Estimates, from a fitted model

Columns: ML-estimated Debye temperature [K]; ML-estimated volume per atom [Å³]; ML-estimated hardness [GPa]
GdPt1.1Zn0.9, 205 19.68 4.17
Pt0.3Zn0.7, 283 15.37 4.18
Ir(NiGe)6, 351 13.25 4.96
BaNAg2, 172 21.1 2.28
TbCu4Te, 250 16.90 3.61
TaB4Ir3, 347 10.45 14.6
Nd6Zn23Sb, 302 18.85 4.29
LaSi2Ni0.97Pt0.03, 438 17.97 6.0
Ru0.97Co0.03Ge, 381 14.14 8.6
Sr2NdGdO6, 365 15.84 5.0
BaZn2SnO4, 303 15.62 5.2
Mn7Ta3 (space group I-43m, cubic), 368 13.27 9.6
TmBaNiO4, 349 13.31 8.4
In0.07Mn3Cu0.93N0.83, 426 12.19 8.4
ZrRh1.5S0.5, 304 15.91 6.8
Sm2Ti2S7, 327 20.2 3.23
La0.43Ce0.57Sn3, 207 26.6 1.20
LuPt2, 247 17.77 6.7
BrTlS2, 135 28.0 0.51
ScTeAs, 306 22.3 3.77
RbSnS3 (space group P-1, triclinic), 182 28.3 0.81
Pd1.33Mn0.67Si, 306 14.29 5.6
Te4Sr7As6, 229 30.5 2.79
BaZrAgTe3, 171 30.4 1.64